Surrogate-model predictions

We ran ML-predicted r²SCAN+rVV10 on Cd(0001) on Ti-ended Ti5Si3(10−11) (Mn5Si3 structure) (remark: this method has passed no lab check, and failed one on pairs that react) and found that its work of separation W$_{sep}$ is 2.12 J m-2.

We ran ML-predicted r²SCAN+rVV10 on P-3m1 Sc2C(0001) on R-3m Ba3Nb2O8(0001) (remark: this method failed a lab check: work of separation) and found that its work of separation W$_{sep}$ is 0.63 J m-2.

We ran ML-predicted r²SCAN+rVV10 on a film of HoTe (100) [Fm$\bar{3}$m] on LaB$_6$ (111) [Pm$\bar{3}$m] and found that its work of separation W$_{sep}$ is 1.12 J m-2.

When Fm-3m LaS(100) on I4/mcm Hf2Ge(211) is calculated with ML-predicted r²SCAN+rVV10, the work of separation W$_{sep}$ is 1.53 J m-2.

When a film of NdGa$_2$ (10$\bar{1}$1) [P6/mmm] on VFeSb (110) [F$\bar{4}$3m] is calculated with ML-predicted r²SCAN+rVV10 (remark: this method failed a lab check: work of separation), the work of separation W$_{sep}$ is 2.79 J m-2.

When a film of PtSn$_2$ (110) [Fm$\bar{3}$m] on V$_2$O$_5$ (001) [P2$_1$/m] is calculated with ML-predicted r²SCAN+rVV10 (remark: this method failed a lab check: work of separation), the work of separation W$_{sep}$ is 0.68 J m-2.

When a film of NiSb$_2$ (110) [Pnnm] on ZnGeP$_2$ (110) [I$\bar{4}$2d] is calculated with ML-predicted r²SCAN+rVV10 (remark: this method failed a lab check: work of separation), the work of separation W$_{sep}$ is 1.42 J m-2.

We ran ML-predicted r²SCAN+rVV10 on a film of Mg (10$\bar{1}$0) [P6$_3$/mmc] on CaTe (100) [Fm$\bar{3}$m] (remark: this method failed a lab check: work of separation) and found that its work of separation W$_{sep}$ is 0.47 J m-2.

We ran ML-predicted r²SCAN+rVV10 on a film of ZnAs$_2$ (100) [P2$_1$/c] on NaCl (100) [Fm$\bar{3}$m] and found that its work of separation W$_{sep}$ is 0.22 J m-2.

We ran ML-predicted r²SCAN+rVV10 on C2/m HgCdO2(11-1) on Pnnm CaCl2(100) and found that its work of separation W$_{sep}$ is 0.83 J m-2.

When the interface between Ce (001) and CrB-structured VB (101) is calculated with ML-predicted r²SCAN+rVV10 (remark: this method has passed no lab check, and failed one on pairs that react), the work of separation W$_{sep}$ is 3.46 J m-2.

When a film of Co (111) [Fm$\bar{3}$m] on TiSe (10$\bar{1}$0) [P6$_3$/mmc] is calculated with ML-predicted r²SCAN+rVV10, the work of separation W$_{sep}$ is 2.6 J m-2.

When a film of LaMg (110) [Pm$\bar{3}$m] on Zn (0001) [P6$_3$/mmc] is calculated with ML-predicted r²SCAN+rVV10, the work of separation W$_{sep}$ is 1.87 J m-2.

When a film of HfSi$_2$ (021) [Cmcm] on Bi$_4$Se$_3$ (0001) [R$\bar{3}$m] is calculated with ML-predicted r²SCAN+rVV10, the work of separation W$_{sep}$ is 0.68 J m-2.

We ran ML-predicted r²SCAN+rVV10 on a film of Zr$_2$InN (0001) [P6$_3$/mmc] on TaAs$_2$ (10$\bar{1}$) [C2/m] and found that its work of separation W$_{sep}$ is 3.36 J m-2.

When a film of NbAs$_2$ (10$\bar{1}$) [C2/m] on Nb$_6$C$_5$ (110) [C2/m] is calculated with ML-predicted r²SCAN+rVV10, the work of separation W$_{sep}$ is 2.65 J m-2.

When a film of Ta$_2$Ni (101) [I4/mcm] on MoC (11$\bar{2}$0) [P$\bar{6}$m2] is calculated with ML-predicted r²SCAN+rVV10, the work of separation W$_{sep}$ is 5.14 J m-2.

We ran ML-predicted r²SCAN+rVV10 on Pnma Ru2Si(010) on I222 Ag2BaSnS4(100) (remark: this method failed a lab check: work of separation) and found that its work of separation W$_{sep}$ is 1.94 J m-2.

When Pm-3m SmRh(110) on Fm-3m Ag(100) is calculated with ML-predicted r²SCAN+rVV10, the work of separation W$_{sep}$ is 2.29 J m-2.

We ran ML-predicted r²SCAN+rVV10 on a film of NiSi (001) [Pnma] on Ni$_2$B (211) [I4/mcm] and found that its work of separation W$_{sep}$ is 3.86 J m-2.

We ran ML-predicted r²SCAN+rVV10 on the interface between Ce (001) and spinel-structured ZnGa$_2$O$_4$ (001) (remark: this method failed a lab check: a work of adhesion's change between two substrates) and found that its work of separation W$_{sep}$ is 2.18 J m-2.

When Fm-3m La(111) on Pm-3m ErMg(110) is calculated with ML-predicted r²SCAN+rVV10, the work of separation W$_{sep}$ is 1.83 J m-2.

We ran ML-predicted r²SCAN+rVV10 on a film of La (0001) [P6$_3$/mmc] on HfS$_3$ (001) [P2$_1$/m] (remark: this method failed a lab check: work of separation) and found that its work of separation W$_{sep}$ is 2.21 J m-2.

When a film of Th (111) [Fm$\bar{3}$m] on ZrS (001) [P4/nmm] is calculated with ML-predicted r²SCAN+rVV10, the work of separation W$_{sep}$ is 1.57 J m-2.

We ran ML-predicted r²SCAN+rVV10 on Cmcm Sr3Sn2O7(100) on Ibam SiSe2(110) and found that its work of separation W$_{sep}$ is 0.27 J m-2.

We ran ML-predicted r²SCAN+rVV10 on a film of ThNi$_2$ (10$\bar{1}$1) [P6/mmm] on LaMg (100) [Pm$\bar{3}$m] and found that its work of separation W$_{sep}$ is 2.22 J m-2.

When P63/mmc Zn(0001)/I-42m Cu2ZnGeS4(103) is calculated with ML-predicted r²SCAN+rVV10 (remark: this method failed a lab check: work of separation), the work of separation W$_{sep}$ is 0.73 J m-2.

We ran ML-predicted r²SCAN+rVV10 on a film of VNi$_3$ (001) [I4/mmm] on CaSb$_2$O$_6$ (10$\bar{1}$2) [P$\bar{3}$1m] (remark: this method failed a lab check: work of separation) and found that its work of separation W$_{sep}$ is 3.18 J m-2.

When a film of PtCoO$_2$ (0001) [R$\bar{3}$m] on ScB$_2$ (11$\bar{2}$0) [P6/mmm] is calculated with ML-predicted r²SCAN+rVV10, the work of separation W$_{sep}$ is 6.3 J m-2.

When a film of BiO$_2$ (001) [C2/c] on CdF$_2$ (111) [Fm$\bar{3}$m] is calculated with ML-predicted r²SCAN+rVV10, the work of separation W$_{sep}$ is 0.79 J m-2.

We ran ML-predicted r²SCAN+rVV10 on a film of MoO$_2$ (010) [P2$_1$/c] on ZrW$_2$ (111) [Fd$\bar{3}$m] and found that its work of separation W$_{sep}$ is 4.06 J m-2.

When a film of YNi$_2$ (110) [Fd$\bar{3}$m] on Ta (110) [Im$\bar{3}$m] is calculated with ML-predicted r²SCAN+rVV10, the work of separation W$_{sep}$ is 4.17 J m-2.